Machine-learning estimates for possibly hypothetical materials (not simulated directly).

Calculations on the (114) surface of Cu3Ni4Ge in I4/mmm with ML-RPBE yield an energy of adsorption of OH (GGA-RPBE) of 0.09 eV. Calculations on Sr₃Ti₃O₈ in Pmma with ML-DFT-r2SCAN yield a ΔHf of -3.31 eV/atom. Calculations on a neutral O monovacancy in RbRu₂O₆ in Fd3̄m (in the oxygen-rich limit) with ML-DFT-r2SCAN yield a formation energy E_f of 0.83 eV. With ML-DFT-r2SCAN, we obtain for SrB₂S₄ in Cccm an estimated bandgap of 2.74 eV. With ML-DFT-r2SCAN, we obtain for Sr₂CaHf₃Cu₃₀ in Fmm2 an electron-phonon resistivity at 300 K of 25.9 μΩ cm. With ML-DFT-r2SCAN, we obtain for amorphous Ge-S-Te (35 at.% S and 13 at.% Te, balance Ge) (remark: a learned potential made the glass) a total dielectric constant (electronic + ionic) of 22.4. Calculations on Ni₂CuZn₉ in P1̄ with ML-DFT-r2SCAN yield a ΔHf of -0.12 eV/atom. Calculations on In2Ga3O6N in R3m with ML-r2SCAN+rVV10 yield a ΔHf of -1.78 eV/atom. With ML-r2SCAN with hybrid band edges, we obtain for Sc₀.₈Si₀.₂O₁.₆ on 4H-SiC (remark: a learned potential made the glass; this method failed a lab check) an electron tunneling barrier of 1.13 eV. With ML-r2SCAN+rVV10 with HSE06 band edges, we obtain for Bi(0001)/rock salt-structured NaF(110) an n-type Schottky barrier of 4.17 eV. With ML-r2SCAN+rVV10, we obtain for Na₂Ga₂HfTe₆ in Fdd2 a conduction-band effective mass of 0.73 m₀. Calculations on orthorhombic Sr₃SiO(010) on top of cubic SrTe(100) with ML-r2SCAN+rVV10 (remark: this method failed a lab check) yield a W_sep of 0.76 J/m².